MgO [Fm-3m], N on O's site, in the growth that favours it most by ML-r2SCAN with HSE06 band edges (remark: further charges may be stable) -> defect formation energy ΔHD,q (q = +1, EF = EV) 0.60 eV
RuNbSb [#216], Sb-site O, in the growth that favours it most by ML-r2SCAN with HSE06 band edges (remark: further charges may be stable) -> defect formation energy ΔHD,q (q = +1, EF = EV) 5.69 eV
DyHo2O4I [P4/mmm], Dy vacancy, in the growth that favours it most by ML-r2SCAN with HSE06 band edges (remark: further charges may be stable) -> defect formation energy ΔHD,q (q = +1, EF = EV) 5.40 eV
Ca3Cu2Zn2As4 [P-3m1], interstitial H, in the growth that favours it most by ML-r2SCAN with HSE06 band edges (remark: further charges may be stable) -> defect formation energy ΔHD,q (q = +1, EF = EV) 1.76 eV
Ca₄SiN₄ [#14], Ca-site Sm, in the growth that favours it most by ML-r2SCAN with HSE06 band edges (remark: further charges may be stable) -> defect formation energy ΔHD,q (q = +1, EF = EV) -1.56 eV
Nb₂BaO₆ [#162], O monovacancy, in the growth that favours it most by ML-r2SCAN with HSE06 band edges (remark: further charges may be stable) -> defect formation energy ΔHD,q (q = +1, EF = EV) -1.95 eV
GaN [#186], N-site C, in the growth that favours it most by ML-r2SCAN with HSE06 band edges (remark: further charges may be stable) -> defect formation energy ΔHD,q (q = +1, EF = EV) 2.33 eV
AgCuS [Pnma], interstitial H, in the growth that favours it most by ML-r2SCAN with HSE06 band edges (remark: further charges may be stable) -> defect formation energy ΔHD,q (q = +1, EF = EV) 1.09 eV
ZnGeSb₂ [#122], Zn monovacancy, in the growth that favours it most by ML-r2SCAN with HSE06 band edges (remark: further charges may be stable) -> defect formation energy ΔHD,q (q = +1, EF = EV) 1.97 eV
Zr₇Ba₂O₁₆ [#148], Zr monovacancy, in the growth that favours it most by ML-r2SCAN with HSE06 band edges (remark: further charges may be stable) -> defect formation energy ΔHD,q (q = +1, EF = EV) 4.52 eV
Ba₄OS₃ [#160], Ba-site Y, in the growth that favours it most by ML-r2SCAN with HSE06 band edges (remark: further charges may be stable) -> defect formation energy ΔHD,q (q = +1, EF = EV) -2.01 eV
Sn₃Zn₃Cu₆Se₄S₈ [#8], Zn-site Al, in the growth that favours it most by ML-r2SCAN with HSE06 band edges (remark: further charges may be stable) -> defect formation energy ΔHD,q (q = +1, EF = EV) 0.06 eV
LiAl2AsSe2 [I-4m2], Se vacancy, in the growth that favours it most by ML-r2SCAN+rVV10 with HSE06 band edges (remark: further charges may be stable) -> defect formation energy ΔHD,q (q = +1, EF = EV) 1.17 eV
Y3Au3Sb4 [I-43d], interstitial H, in the growth that favours it most by ML-r2SCAN with HSE06 band edges (remark: further charges may be stable) -> defect formation energy ΔHD,q (q = +1, EF = EV) 0.96 eV
GaAl3O6 [R-3], N on O's site, in the growth that favours it most by ML-r2SCAN with HSE06 band edges (remark: further charges may be stable) -> defect formation energy ΔHD,q (q = +1, EF = EV) 1.84 eV
MoOS [#160], O self-interstitial, in the growth that favours it most by ML-r2SCAN+rVV10 with HSE06 band edges (remark: further charges may be stable) -> defect formation energy ΔHD,q (q = +1, EF = EV) 3.14 eV
GaBa₂SiP [#11], Ba-site Ho, in the growth that favours it most by ML-r2SCAN+rVV10 with HSE06 band edges (remark: further charges may be stable) -> defect formation energy ΔHD,q (q = +1, EF = EV) 0.81 eV
NbDyO₄ [#13], Dy-site Mg, in the growth that favours it most by ML-r2SCAN with HSE06 band edges (remark: further charges may be stable) -> defect formation energy ΔHD,q (q = +1, EF = EV) 1.86 eV
Nb₃Sc₅O₁₂ [#12], Sc-site Ti, in the growth that favours it most by ML-r2SCAN with HSE06 band edges (remark: further charges may be stable) -> defect formation energy ΔHD,q (q = +1, EF = EV) -0.76 eV
PtZnLa₂O₆ [#14], La-site Zr, in the growth that favours it most by ML-r2SCAN with HSE06 band edges (remark: further charges may be stable) -> defect formation energy ΔHD,q (q = +1, EF = EV) 0.15 eV
CuLiO [#139], Cu-site Mg, in the growth that favours it most by ML-r2SCAN with HSE06 band edges (remark: further charges may be stable) -> defect formation energy ΔHD,q (q = +1, EF = EV) 1.58 eV
SiS2 [P21/c], P on Si's site, in the growth that favours it most by ML-r2SCAN+rVV10 with HSE06 band edges (remark: further charges may be stable) -> defect formation energy ΔHD,q (q = +1, EF = EV) -1.33 eV
Na₂KBO₃ [#59], O-site F, in the growth that favours it most by ML-r2SCAN with HSE06 band edges (remark: further charges may be stable) -> defect formation energy ΔHD,q (q = +1, EF = EV) -1.63 eV
Te [#148], substitutional As, in the growth that favours it most by ML-r2SCAN+rVV10 with HSE06 band edges (remark: further charges may be stable) -> defect formation energy ΔHD,q (q = +1, EF = EV) 0.74 eV
Ga₂BaSiN₄ [#121], Ga-on-Ba antisite, in the growth that favours it most by ML-r2SCAN with HSE06 band edges (remark: further charges may be stable) -> defect formation energy ΔHD,q (q = +1, EF = EV) 0.94 eV
nadorite (PbSbO₂Cl), Sb-site Sn, in the growth that favours it most by ML-r2SCAN with HSE06 band edges (remark: further charges may be stable) -> defect formation energy ΔHD,q (q = +1, EF = EV) 0.44 eV
PdYCeSe₃ [#63], H at an interstitial site, in the growth that favours it most by ML-r2SCAN+rVV10 with HSE06 band edges (remark: further charges may be stable) -> defect formation energy ΔHD,q (q = +1, EF = EV) 1.11 eV
In₂CuPS₂ [#119], Cu-site Zn, in the growth that favours it most by ML-r2SCAN with HSE06 band edges (remark: further charges may be stable) -> defect formation energy ΔHD,q (q = +1, EF = EV) -0.63 eV
SrZn2O3 [Immm], La on Sr's site, in the growth that favours it most by ML-r2SCAN with HSE06 band edges (remark: further charges may be stable) -> defect formation energy ΔHD,q (q = +1, EF = EV) -1.75 eV
Pa₆O₁₉Te₂ [#176], Te-site Cl, in the growth that favours it most by ML-r2SCAN+rVV10 with HSE06 band edges (remark: further charges may be stable) -> defect formation energy ΔHD,q (q = +1, EF = EV) 0.45 eV
MnCoNaRbSe₃ [#8], Se-site Br, in the growth that favours it most by ML-r2SCAN+rVV10 with HSE06 band edges (remark: further charges may be stable) -> defect formation energy ΔHD,q (q = +1, EF = EV) 0.09 eV
K3NpO2F5 [I41/a], F vacancy, in the growth that favours it most by ML-r2SCAN with HSE06 band edges (remark: further charges may be stable) -> defect formation energy ΔHD,q (q = +1, EF = EV) -1.82 eV